Please note that all values here are machine-learned estimates of the indicated method's results, not actual calculations or measurements. Some random noise has been added.

Note on a single carbon atom replacing Si at the silicon(111) face beneath a layer of Mo3Ge (remark: an idealized interface): segregation energy (best interface site versus semiconductor bulk, negative values favour pile-up) with ML-r2SCAN meta-GGA is -0.7 eV.
The ML-HSE06 hybrid DFT number for the pair binding energy (neutral pair from neutral constituents, positive = bound) of a chromium–bismuth defect pair (Cr_Cd–Bi_Te) in zinc-blende CdTe (F-43m) is about 1.6 eV.
The ML-r2SCAN meta-GGA prediction for the work of separation (relaxed separated slabs minus the joined interface, per unit area, with the impurity on its preferred side) of Ti-ended titanium diboride (0001) (aluminium diboride type) coated with copper(001), with phosphorus impurities at 1.1e15 cm⁻² at the boundary (remark: not checked against measurements) is 1.91 J/m2.
The table lists the ML-HSE06 hybrid DFT trap binding energy (last interstitial only, all species neutral, positive if trapped) for titanium at an interstitial site trapped by the vacancy-centred N4V cluster in germanium as 2.57 eV.
Note that the ML-r2SCAN meta-GGA segregation energy for the Fe_i defect at the buried interface of cobalt disilicide-covered silicon(111) (remark: an idealized interface) is -2.7 eV.
If ML-r²SCAN+rVV10 is used for ruthenium diboride (110) (ruthenium diboride type) covered first with 6.8 atoms of chlorine per square nanometre and then with antimony(0001) (remark: this method has passed no lab check, and failed one on pairs that react), the resulting relaxed film-substrate work of separation is 0.48 J/m2.
When iridium(001)/vanadium nitride (110) (rock salt type) with 11.3 atoms of nitrogen per square nanometre between film and substrate (remark: this method has passed no lab check, and failed one on pairs that react) is treated with ML-r²SCAN+rVV10, the relaxed separation work is 2.9 J/m2.
Checked the ML-r2SCAN meta-GGA interface segregation energy (lowest-energy interface site minus semiconductor bulk site) for interstitial copper placed at the C49-TiSi2-on-germanium(110) interface (remark: an idealized interface) and got about -1.72 eV.
